{"formula": "a-SiAlMgOx (Si:Al:Mg = 42:38:20)", "xc": "ML-r2SCAN", "remark": "a learned potential made the glass", "estimated gap with tail states [eV]": 4.31}
{"formula": "La4SnP2", "sg": "Cmcm", "xc": "ML-r2SCAN+rVV10", "estimated band gap [eV]": 0.00}
{"formula": "ZnInGaS4", "sg": "P21/m", "case": "Pt_Ga center", "xc": "ML-r2SCAN+rVV10 with HSE06 band edges", "remark": "further charges may be stable", "transition level above valence band (+1/0) [eV]": 1.04}
{"formula": "monolayer InSe on Mo(111)", "xc": "ML-r2SCAN+rVV10", "unrelaxed work of separation [J/m²]": 4.24}
{"formula": "Cs2BeF4", "sg": "Immm", "xc": "ML-r2SCAN and HSE06", "electronic permittivity": 2.08}
{"formula": "a-Al-B-Mg-Zr-O-N (cation ratio Al:B:Mg:Zr = 36:31:17:16, N/(N+O) = 0.32)", "xc": "ML-r2SCAN+rVV10", "remark": "a learned potential made the glass", "formation energy [eV/atom]": -2.43}
{"formula": "CuSi2", "sg": "P-3", "xc": "ML-PBEsol+SOC", "resistivity at 300 K [μΩ cm]": 13.6}
{"formula": "Zr5In6(0001) slab", "sg": "P321", "xc": "ML-RPBE", "adsorption energy of OH by RPBE [eV]": -1.48}
{"formula": "Gd4Te7", "sg": "P-42m", "xc": "ML-HSE06", "estimated band gap [eV]": 0.00}
{"formula": "Sn3Bi2Te6", "sg": "R-3m", "xc": "ML-HSE06", "estimated band gap [eV]": 0.50}
{"formula": "rhombohedral KErS2(0001) covered by monoclinic As2Te3(201)", "xc": "ML-r2SCAN+rVV10 with HSE06 band edges", "remark": "4f levels left out", "valence offset (film less substrate) [eV]": -0.37}
{"formula": "a-Ba0.8Si0.2O1.2 in contact with 4H-SiC", "xc": "ML-r2SCAN with hybrid band edges", "remark": "a learned potential made the glass; this method failed a lab check", "electron barrier [eV]": 0.34}
{"formula": "Al2ZrSn(213) slab", "sg": "I4/mmm", "xc": "ML-r2SCAN", "work function [eV]": 4.07}
{"formula": "1L-Bi2Te3/Td-MoTe2", "xc": "ML-r2SCAN+rVV10", "unrelaxed work of separation [J/m²]": 0.25}
{"formula": "stack of two LuBr2 monolayers", "xc": "ML-r2SCAN+rVV10", "remark": "this method failed a lab check", "work of separation [J/m²]": 0.204}
{"formula": "SmRh2Al", "sg": "Pmma", "case": "(110) surface", "xc": "ML-RPBE", "adsorption energy of N by RPBE [eV]": -0.56}
{"formula": "ZrTaAl6", "sg": "P4/mmm", "xc": "ML-r2SCAN", "shear modulus [GPa]": 107}
{"formula": "In0.8125Ga0.1875As/InAs0.625P0.375 on GaSb(001)", "xc": "ML-HSE06+SOC", "remark": "this method failed a lab check", "electron barrier from the first layer into the second [eV]": 0.17}
{"formula": "Fr3Ga6AgTe11(10-1) slab", "sg": "C2/c", "xc": "ML-r2SCAN+rVV10", "surface energy [J/m²]": 0.31}
{"formula": "NaB15", "sg": "I212121", "case": "Sr_Na center", "xc": "ML-HSE06", "remark": "further charges may be stable", "transition level above valence band (0/-1) [eV]": 2.49}
{"formula": "cubic AlSb(110) deposited on rhombohedral MgCN2(01-12)", "xc": "ML-r2SCAN+rVV10", "remark": "this method failed a lab check", "work of separation [J/m²]": 0.43}
{"formula": "Co host with Ba solute at T = 850 K", "xc": "ML-r2SCAN", "free energy of segregation to grain boundaries [eV]": -2.19}
{"formula": "LaRhIrO6", "sg": "P-31c", "xc": "ML-r2SCAN", "static dielectric constant": 27.4}
{"formula": "MnAuBi(100) slab", "sg": "F-43m", "xc": "ML-r2SCAN", "surface energy [J/m²]": 0.65}